Estimated by a model fitted to DFT

| Formula | Space group | System | Theory | Remark | Result |
|---|---|---|---|---|---|
| wurtzite ZnO | P63mc | substitutional P on the O site as a nearest neighbour of Zr at a site normally held by Zn | ML-predicted HSE06 | shallow levels aren't counted | transition level above valence band (+2/+1) 0.44 eV |
| rutile TiO2 | P42/mnm | one C atom in place of a host O atom directly beside Cl at an interstitial site | ML-predicted HSE06 | shallow levels aren't counted | ε(+3/+1) above the valence band maximum 2.57 eV |
| alpha-quartz SiO2 | P3221 | N_O-O_i pair | ML-HSE06 | shallow levels aren't counted | (+1/0) level measured from the valence band maximum 1.83 eV |
| HfZrO4 | Pc | nearest-neighbor pair of the Hf vacancy and Mg in place of one Hf atom, an ordered alloy | ML-estimated HSE06 | shallow levels aren't counted | transition level for -3/-4 relative to the VBM 2.1 eV |
| bixbyite In2O3 | - | Al on the In sublattice adjacent to Mo at a site normally held by In | ML-HSE06 | shallow levels aren't counted | transition level above valence band (+2/+1) 2.43 eV |
| zinc-blende GaSb | F-43m | missing Ga atom beside Li on the Ga site | estimated HSE06 | shallow levels aren't counted | -2/-3 level, VBM-referenced 0.29 eV |
| 4H-SiC | P63mc | N_Si-Pd_C pair | estimated HSE06 | shallow levels aren't counted | 0/-1 ionization level above the VBM 1.93 eV |
| rutile GeO2 | P42/mnm | V_Ge defect and a vacancy on the Ge sublattice side by side | surrogate HSE06 | shallow levels aren't counted | transition level above valence band (-3/-4) 2.27 eV |
| wurtzite BeO | - | nearest-neighbour pair of Mg substituting for Be and Li substituting for Be | surrogate HSE06 | shallow levels aren't counted | location of ε(-1/-3) above the valence band edge 9.38 eV |
| c-Si | - | complex of Au substituting for Si and an O_Si substitution | ML-estimated HSE06 | shallow levels aren't counted | +1/0 level relative to the VBM 0.52 eV |
| rutile SnO2 | P42/mnm | one In atom in place of a host Sn atom as a nearest neighbour of La occupying one Sn site | surrogate HSE06 | shallow levels aren't counted | +1/0 level, VBM-referenced 0.47 eV |
| periclase (MgO) | - | Al dopant on a Mg site complexed with a vanadium interstitial defect | ML-hybrid DFT (HSE06) | shallow levels aren't counted | (2+/+) CTL above the VBM 5.04 eV |
| cubic GaAs | - | Ti substituting for Ga in the first coordination shell of a vacancy on the As sublattice | ML-estimated HSE06 | shallow levels aren't counted | (0/-1) level measured from the valence band maximum 0.83 eV |
| theta-Al2O3 | - | F at an interstitial site with a single Zr atom replacing Al as its nearest neighbour | ML-estimated HSE06 | shallow levels aren't counted | transition level for 0/-1 relative to the VBM 5.9 eV |
| bixbyite Sc2O3 | - | Nb on Sc's site next to interstitial Li | ML-HSE06 | shallow levels aren't counted | transition level above valence band (-1/-2) 5.65 eV |
| zinc-blende SiGe | F-43m | hydrogen atom occupying a silicon site beside beryllium at a silicon site, an ordered alloy | surrogate HSE06 | shallow levels aren't counted | transition level for -2/-3 relative to the VBM 0.26 eV |
| HfSiO4 | I41/amd | In on the Hf site next to Zn in place of one Si atom | surrogate HSE06 | shallow levels aren't counted | energy of the -1/-2 transition above the valence band top 1.72 eV |
| tetragonal SrTiO3 | - | Ag atom occupying a Sr site next to Ca on the Ti site | estimated HSE06 | shallow levels aren't counted | transition level above valence band (-1/-3) 1.06 eV |
| diamond | - | first-neighbour pair formed by the Li-on-C substitution and the S_C substitutional defect | ML-predicted HSE06 | shallow levels aren't counted | -1/-2 thermodynamic level (from VBM) 4.8 eV |
| beta-Ga2O3 | C2/m | Al on Ga's site next to interstitial C | ML-estimated HSE06 | shallow levels aren't counted | (+1/0) level measured from the valence band maximum 3.34 eV |
| w-AlN | - | C substituting for N paired with an extra, interstitial Cl atom | surrogate HSE06 | shallow levels aren't counted | transition level for +4/+3 relative to the VBM 0.26 eV |
| wurtzite GaN | - | Se-on-N substitution next to a single Zn atom replacing Ga | ML-HSE06 | shallow levels aren't counted | location of ε(+1/0) above the valence band edge 0.02 eV |
| orthorhombic Si2N2O | - | one N atom in place of a host O atom and the Fe_Si substitutional defect side by side | surrogate HSE06 | shallow levels aren't counted | thermodynamic charge transition level (+2/+1) from the valence band 0.01 eV |
| zinc-blende CdTe | - | complex of the H_i defect and Sn substituting for Cd at nearest-neighbour separation | ML-HSE06 | shallow levels aren't counted | (+3/+1) level measured from the valence band maximum 0.3 eV |
| β-Si3N4 | P63/m | nearest-neighbour pair of the Be interstitial and Si occupying one N site | surrogate HSE06 | shallow levels aren't counted | -1/-3 level, VBM-referenced 5.56 eV |
| monoclinic ZrO2 | - | Ba_Zr-W_Zr complex | surrogate HSE06 | shallow levels aren't counted | transition level above valence band (-1/-2) 3.99 eV |
| zircon-type ZrSiO4 | - | Sr_Si-Y_Zr pair | estimated HSE06 | shallow levels aren't counted | 0/-1 charge-state transition energy above the VBM 1.22 eV |
| bixbyite Y2O3 | - | complex of substitutional fluorine on the oxygen sublattice and selenium in place of one oxygen atom | estimated HSE06 | shallow levels aren't counted | transition level above valence band (+3/+1) 1.11 eV |
| bulk 2H-WSe2 | - | one Mg atom in place of a host W atom adjacent to Zr substituting for W | ML-predicted HSE06 | shallow levels aren't counted | transition level above valence band (-1/-2) 0.73 eV |
| monoclinic HfO2 | - | N interstitial as a nearest neighbour of N at a site normally held by O | ML-HSE06 | shallow levels aren't counted | ε(+4/+2) referenced to the valence band edge 1.02 eV |
| zinc-blende BAs | - | Na on the B sublattice paired with Si substituting for B at nearest-neighbour distance | ML-estimated HSE06 | shallow levels aren't counted | thermodynamic charge transition level (0/-1) from the valence band 0.73 eV |
| 2H-MoS2 | P63/mmc | nearest-neighbour pair of Mg substituting for Mo and a single Mg atom replacing Mo | ML-estimated HSE06 | shallow levels aren't counted | 0/-1 charge-state transition energy above the VBM 0.37 eV |